Approximate values from a learned model for real and hypothetical materials (not first-principles results)

tetragonal MgPt (101) surface in No. 123 by an ML model of the study of adsorption in HSE06 (starting from r²SCAN's structures) => adsorption energy of OH by HSE06 -0.60 eV
film of trigonal Pr2O2S(0001) on antifluorite Li2O(111) by ML-r²SCAN+rVV10 with HSE06 band edges (remark: 4f levels left out) => valence offset (film less substrate) 0.15 eV
rhombohedral MnSc2S4 in No. 166 by ML-PBEsol+U, on the structure from r²SCAN+rVV10 => electronic permittivity 7.75
monoclinic ordered Rb2Ge0.5Si0.5O3 in No. 8, Si and Ge on each other's sites, charge: 0 by ML-r2SCAN => energy to exchange two nearby atoms 0.20 eV
Bi(01-12)/monolayer HfS2 junction by ML-r²SCAN+rVV10 with HSE06 band edges (remark: this method failed a lab check) => electron barrier 0.26 eV
NbSeS in P321 by ML-PBEsol => formation energy -1.00 eV/atom
interface between crystalline AuNb and a-HfO2 by ML-r2SCAN (remark: a learned potential made the glass; this method failed a lab check) => effective work function 4.05 eV
trigonal RbInO2 in No. 152 by ML-r2SCAN => electronic permittivity 3.29
amorphous titanium magnesium silicon oxide (Ti0.65Mg0.29Si0.06O1.71) by ML-r²SCAN+rVV10 (remark: a learned potential made the glass) => Young's modulus 120 GPa
gallium in hexagonal close-packed cobalt at 550 K by ML-r2SCAN => free energy of segregation to grain boundaries -0.17 eV
Sc3S4 in I4/mmm by ML-r²SCAN+rVV10 => shear modulus 59 GPa
Au(110)/monolayer PtS2 junction by ML-r²SCAN+rVV10 => unrelaxed work of separation 0.92 J/m²